Estimated by a model fitted to DFT

Crystal, System, Theory, Remark, Result
monoclinic hafnium oxide, complex of a Ca-on-Hf substitution and an I-on-O substitution, surrogate hybrid DFT (HSE06), shallow levels aren't counted, transition level ε(+5/+3) measured from the VBM 0.43 eV
4H-silicon carbide, complex of a P-on-C substitution and a vacant Si site, ML-estimated hybrid DFT (HSE06), shallow levels aren't counted, transition level ε(-2/-3) measured from the VBM 2.78 eV